Surrogate-model predictions

wurtzite AlN, Cl on N's site next to Y on Al's site by estimated HSE06 (remark: shallow levels aren't counted) -> +1/0 level, VBM-referenced 4.81 eV
cubic ZnTe, Mg on the Zn sublattice and Zr occupying one Zn site on neighbouring sites by ML-HSE06 -> binding energy in the neutral charge state 0.11 eV